Surrogate-model predictions

{"formula": "beta-Ga2O3", "case": "lithium-silicon pair (Li_Ga–Si_O)", "xc": "estimated HSE06 hybrid DFT", "binding energy (positive if they attract) (Li_Ga(-2) + Si_O(+2) → Li_Ga–Si_O(0)) [eV]": 2.77}